Rough figures, taken from calculations and perturbed at random

* 4H-SiC (P63mc), F-on-C substitution next to one Ge atom in place of a host Si atom: approximate HSE06 ε(+1/0) referenced to the valence band edge 2.49 eV